crystal & symmetry & case & functional & remark & result \\
\hline
tetragonal CaMg$_8$Zn$_4$ (103) surface & I4/mmm, no. 139 & - & ML-r2SCAN meta-GGA & - & surface formation energy 0.88 J/m^2 \\
orthorhombic GaPt$_4$Y$_2$Zn$_3$ & Ima2, no. 46 & - & ML-r2SCAN meta-GGA & - & ΔH$_f$ -0.91 eV/atom \\
DyRu2Ge2 & I4/mmm & - & ML-r²SCAN, quasi-harmonic to first order & - & r2SCAN-calculated average linear thermal expansivity at room temperature 8.1 ppm/°C \\
ZrGeF6 & Cmme & Zr and Ge on each other's sites, charge: 0 & ML-r2SCAN meta-GGA & - & energy cost of swapping two nearby atoms 2.17 eV \\
monoclinic Ge$_4$Hf$_2$Ti$_3$ & P2$_1$/c, no. 14 & one germanium and one titanium atom with their lattice sites swapped, charge: 0 & ML-r2SCAN meta-GGA & - & energy cost of swapping two nearby atoms 4.07 eV \\
trigonal I$_{15}$Nb$_4$O$_4$Ti$_{13}$ (0001) surface & P-3m1, no. 164 & - & ML-RPBE & - & DFT (RPBE) adsorption energy for H* -0.10 eV \\
hexagonal BaMn$_2$O$_3$ (21-30) surface & P6$_3$/mmc, no. 194 & - & ML-r²SCAN+rVV10 & - & IP 2.82 eV \\
monoclinic Bi$_3$K$_3$Mn$_2$O$_{18}$Ti$_4$ & P2, no. 3 & - & ML-r²SCAN, with HSE06's ε∞ & - & ε$_s$ 28.4 \\
(SnO$_2$)$_{0.76}$(TiO$_2$)$_{0.24}$ glass & - & - & ML-r²SCAN+rVV10 & a learned potential made the glass & density (d) 6.02 g/cc \\
Pnma titanium monoboride (001)/P4/mmm Sr$_2$Nb$_5$O$_9$(001) interface & - & - & ML-r²SCAN+rVV10 & this method failed a lab check & interface separation energy 2.93 J/m^2 \\
orthorhombic BaCuScSeTe$_2$ & Cmcm, no. 63 & Pr substitutional on Ba (Pr$_{Ba}$), optimal growth conditions for forming the defect & ML-r²SCAN+rVV10 with HSE06 band edges & further charges may be stable & formation energy (E$_F$ = E$_g$/2) 0.50 eV \\
tetragonal Al$_2$CuLi$_2$O$_{10}$V$_2$ & P4$_2$/mnm, no. 136 & one copper and one vanadium atom with their lattice sites swapped, charge: 0 & ML-r²SCAN+U & - & energy cost of swapping two nearby atoms 2.53 eV \\
In$_{0.4375}$Al$_{0.5625}$As$_{0.9375}$P$_{0.0625}$/MgS$_{0.3125}$Se$_{0.5625}$Te$_{0.125}$ grown on InP(110) & - & - & ML-HSE06 + spin-orbit coupling & this method failed a lab check & conduction band offset (MgS$_{0.3125}$Se$_{0.5625}$Te$_{0.125}$ relative to In$_{0.4375}$Al$_{0.5625}$As$_{0.9375}$P$_{0.0625}$) 0.34 eV \\
In$_x$Ga$_{1-x}$As (x = 0.5625)/ZnSe$_{1-x}$Te$_x$ (x = 0.625) grown on InP(001) & - & - & ML-HSE06 + spin-orbit coupling & this method failed a lab check & valence band offset (In$_{0.5625}$Ga$_{0.4375}$As relative to ZnSe$_{0.375}$Te$_{0.625}$) 0.23 eV \\
monoclinic O$_7$Si$_2$Y$_2$ (001) surface & P2$_1$/c, no. 14 & from the bulk band edges & ML-r2SCAN meta-GGA & - & IP 7.44 eV \\
trigonal La$_3$Rh$_8$Y$_3$ (11-20) surface & P3m1, no. 156 & - & ML-DFT (PBEsol) & - & electron work function 3.45 eV \\